Formula, Symmetry, System, Method, Remark, (0/+) CTL above the VBM [eV]
MgZn3S4, I-42m, Ho on Zn's site, ML-HSE06 hybrid DFT, further charges may be stable; 4f levels left out, 3.5